Approximate values from a learned model for real and hypothetical materials (not first-principles results).

We ran ML-HSE06 hybrid DFT on O₂PdN₂ (space group I4/mmm, No. 139) and found that its predicted bandgap energy is 2.18 eV.

We ran ML-r²SCAN+rVV10 with HSE06 band edges on Rb on P's site in Rb2Mg5P4 (space group Cmcm) (in the growth that favours it most) (remark: further charges may be stable) and found that its ΔHf (EF = E_VBM + Eg/2) is 2.66 eV.